# Approximate values from a learned model for known or invented materials (not calculations)

[ML-r²SCANh] Sr3Ti2O7 (I4/mmm) (remark: without LO-TO splitting): top zone-centre optical mode = 683 cm⁻¹
[ML-r²SCAN+rVV10] AgMg(110) on TaN(11−20) (ε-TaN structure) (remark: this method failed a lab check): ideal work of separation (W_sep) = 1.57 J/m²
[ML-r2SCAN meta-GGA] BaGe2MoO6 (No. 63) (remark: without LO-TO splitting): top zone-centre optical mode = 848 cm⁻¹
[ML-r²SCAN+rVV10 with HSE06 band edges] Ac2O3(0001)/PdF4(100) heterostructure: valence-band edge of the film above that of the substrate = 1.35 eV
[ML-HSE06+SOC] GaP/GaAs heterojunction, strained to GaAs (001) (remark: this method failed a lab check): valence-band edge of the first layer above that of the second layer = -0.28 eV
[ML-r2SCAN meta-GGA] CaRu2Tm2(116) slab (No. 139): E_surf = 1.08 J/m²
[ML-r²SCAN+rVV10] MoTe2 monolayer/TaC(100): unrelaxed separation energy per unit area = 0.81 J/m²
[ML-r²SCAN+rVV10] AsCdFr(001) slab (No. 129): E_surf = 0.18 J/m²
[ML-r²SCAN+rVV10] AlGePt2Sr8Te4 (No. 129): ΔE_f = -1.35 eV/atom
[ML-r²SCAN+rVV10 with HSE06 band edges] LaScO3(100)/GaAs(110) heterostructure, fit 2: valence-band edge of the film above that of the substrate = -3.23 eV
[ML-DD-RSH-CAM] AgLiMgSiTe4 (I-4), Ag vacancy (remark: further charges may be stable): acceptor level (-1/0) above E_v = 0.17 eV
[ML-r²SCAN+U+rVV10] Br6Li2MnNa (No. 2): hole effective mass m_p* = 3.10 m_e
[ML-HSE06 hybrid DFT] AgAs4Cs5CuGaP2 (No. 14): estimated energy gap = 1.86 eV
[ML-r2SCAN meta-GGA] NiSiSr(112) slab (No. 62): workfunction = 3.07 eV
[ML-r²SCAN with HSE06 band edges] Lu2PbTe4 (No. 10), F-for-Te substitution (F_Te), at the defect's most favorable μ limit (remark: further charges may be stable): midgap formation energy = 1.37 eV
[ML-r2SCAN meta-GGA] Co3Ga3La2RhSi(103) slab (No. 139): workfunction = 3.70 eV
[ML-r²SCAN+rVV10 with HSE06 band edges] P42/ncm AuBr(001) on P63/m LaBr3(10-10): valence-band edge of the film above that of the substrate = 1.75 eV
[an ML model of a dielectric-dependent hybrid+SOC] β-Al1.25Ga0.75O3/β-Ga2O3 on β-Ga2O3(001) (remark: this method failed a lab check): valence-band edge of the first layer above that of the second layer = -0.18 eV
[ML-HSE06 hybrid DFT] BaCo2F6(10-11) slab (No. 162), from the bulk band edges: ionization potential = 6.90 eV
[ML-r2SCAN meta-GGA] CaNbMn2 (Fm-3m): bulk elastic modulus = 56 GPa
[ML-r2SCAN meta-GGA] ScCrN (P4/nmm), (110) surface: workfunction = 3.52 eV
[ML-r2SCAN meta-GGA] C4CoNaO4 (No. 15): hole effective mass m_p* = 18.8 m_e
[ML-r²SCAN+rVV10 with HSE06 band edges] Fm-3m AgCl(110) on Pmc21 AlGaN2(100) [wurtzite (11-20)]: valence-band edge of the film above that of the substrate = -0.17 eV
[ML-r²SCAN and r²SCAN+rVV10] C17H15N3O4S (No. 2): low-frequency dielectric constant = 4.14